Machine-learning estimates, not calculations

{"formula": "cubic YNi2(111) covered by cubic PdCu3(100)", "xc": "ML-r2SCAN+rVV10", "ideal work of separation (W_sep) [J/m^2]": 3.29}
{"formula": "tetragonal Ti5Se4(100) covered by cubic RuAl(110)", "xc": "ML-r2SCAN+rVV10", "ideal work of separation (W_sep) [J/m^2]": 1.85}